A fitted model's guesses for real and hypothetical materials (not first-principles results):

* film of KMgF3 (110) on PrN (100): ML-r2SCAN+rVV10 with HSE06 band edges (remark: 4f levels left out) valence band offset Ev(KMgF3) − Ev(PrN) -6.7 eV
* HfTiGe4 (P-62c), (11-22) surface: ML-r2SCAN meta-GGA E_vac − EF 4.3 eV
* Ti2AlC (0001) on a CdCl2 (0001) substrate, coincidence cell 2: ML-r2SCAN+rVV10 (remark: this method failed a lab check) interfacial work of separation 2.0 J/m2
* amorphous Al0.76Ti0.14Y0.1O1.57: ML-r2SCAN meta-GGA (remark: a learned potential made the glass) low-frequency dielectric constant 12
* CsTi3Nb5 (P6/mmm), (0001)-oriented surface: ML-r2SCAN+rVV10 E_vac − EF 2.0 eV
* Ho (10-11) on a Nb5Se4 (100) substrate: ML-r2SCAN+rVV10 (remark: this method failed a lab check) interfacial work of separation 1.9 J/m2
* Fe (110) on an YF3 (010) substrate: ML-r2SCAN+rVV10 (remark: this method failed a lab check) interfacial work of separation 0.6 J/m2
* In (110) on an orthorhombic BiVO4 (010) substrate: ML-r2SCAN+rVV10 with HSE06 band edges (remark: this method failed a lab check) φBn 0.3 eV